β-In0.5Ga1.5O3/β-Ga2O3 on β-Ga2O3(001) was studied in an ML model of a dielectric-dependent hybrid + SOC (remark: this method failed a lab check), where its E_v(β-In0.5Ga1.5O3) - E_v(β-Ga2O3) equals 0.1 eV.

Within an ML model of a dielectric-dependent hybrid + SOC, the interface of β-Al0.75Ga1.25O3 with β-Al1.5In0.25Ga0.25O3 on a (001) β-Al0.75In0.25GaO3 substrate (remark: this method failed a lab check) is found to have an E_v(β-Al0.75Ga1.25O3) - E_v(β-Al1.5In0.25Ga0.25O3) of 0.2 eV.